ScO in P6₃/mmc by ML-r2SCAN meta-GGA -> reflectance (650 nm) 53.3 %
SrZr₄Pd in P4/mmm by ML-r2SCAN meta-GGA -> reflectance (650 nm) 60.2 %
LaNd2MgAu4 in R-3m by ML-r2SCAN meta-GGA -> reflectance (650 nm) 64.5 %
Ti4CrIr3 in P4/mmm by ML-r2SCAN meta-GGA -> reflectance (650 nm) 55.0 %